# Learned estimates of DFT results for possibly hypothetical materials (not first-principles results)

[ML-BEEF-vdW, on RPBE's structures] Ta2Ru (Cmcm), (131) surface: adsorption energy of CO by BEEF-vdW = -2.06 eV
[ML-RPBE] HoAu3Se4 (Pm-3n), (211) surface: adsorption energy of CO by RPBE = -0.55 eV
[ML-RPBE] orthorhombic V13Ni9Ir6W3 (Cmmm, orthorhombic), (100) surface plane: adsorption energy of H by RPBE = -0.74 eV
[an ML model of the study of adsorption in HSE06+D4 (starting from r2SCAN's structures)] HfCu3 (I4/mmm), (101) surface: adsorption energy of S by HSE06+D4 = -3.05 eV
[ML-RPBE] orthorhombic LaZn3Fe (Pmn21, orthorhombic), (210) surface plane: adsorption energy of N by RPBE = -0.70 eV
[ML-r²SCAN] orthorhombic WO3 (Cmcm, orthorhombic), (010) surface plane: adsorption energy of H by r2SCAN = -0.18 eV
[ML-RPBE] hexagonal Y27ZnB53 (P-6m2, hexagonal), (10-10) surface plane: adsorption energy of C by RPBE = 1.45 eV
[ML-RPBE] Ga2Se3 (R-3m), (0001) surface: adsorption energy of H by RPBE = 0.53 eV
[ML-RPBE] SrLaGe3 (Cmcm), (010) surface: adsorption energy of NH2 by RPBE = -0.43 eV
[ML-RPBE] LaTaO4 (P3121), (01-12) surface: adsorption energy of CO by RPBE = -0.25 eV
[ML-r²SCAN] hexagonal AlTa4N3 (P63/mmc, hexagonal), (10-11) surface plane: adsorption energy of O by r2SCAN = -2.68 eV
[ML-RPBE] cubic Mo3Te (Pm-3n, cubic), (110) surface plane: adsorption energy of N by RPBE = -1.20 eV
[ML-r²SCAN] tetragonal Ni3CuZn2 (P4/mmm, tetragonal), (112) surface plane: adsorption energy of CO by r2SCAN = -2.18 eV
[ML-r²SCAN] cubic AuCr4Se8 (F-43m, cubic), (110) surface plane: adsorption energy of CO by r2SCAN = -0.84 eV
[an ML model of the study of adsorption in HSE06+D4 (starting from r2SCAN's structures)] tetragonal Er4Ru3Ga (P4/mmm, tetragonal), (112) surface plane: adsorption energy of H by HSE06+D4 = -1.35 eV
[an ML model of the study of adsorption in HSE06 (starting from r2SCAN's structures)] monoclinic Ca3Hf15Se19 (P21/m, monoclinic), (10-1) surface plane: adsorption energy of CO by HSE06 = -2.06 eV
[ML-RPBE] orthorhombic ordered Ba0.375Ca0.625 (Cmmm, orthorhombic), (151) surface plane: adsorption energy of H by RPBE = -0.63 eV
[ML-r²SCAN] trigonal V5Nb6 (P-3m1, trigonal), (0001) surface plane: adsorption energy of F by r2SCAN = -2.41 eV
[ML-RPBE] CdNaAs (Pnma), (410) surface: adsorption energy of CO by RPBE = -0.03 eV
[an ML model of the study of adsorption in HSE06+D4 (starting from r2SCAN's structures)] CrVO4-type FeVO4, (011) surface plane: adsorption energy of H by HSE06+D4 = -0.66 eV
[an ML model of the study of adsorption in HSE06 (starting from r2SCAN+rVV10's structures)] hexagonal VSe (P63/mmc, hexagonal), (10-13) surface plane: adsorption energy of CO by HSE06 = -1.18 eV
[ML-RPBE] rhombohedral Al2Cd2Ir2Pt (R3m, rhombohedral), (10-11) surface plane: adsorption energy of C by RPBE = 2.85 eV
[ML-RPBE] PbSnSe2 (P4/mmm), (101) surface: adsorption energy of H by RPBE = 0.97 eV
[ML-RPBE] monoclinic La2TaS6 (P21/c, monoclinic), (21-2) surface plane: adsorption energy of N by RPBE = 1.22 eV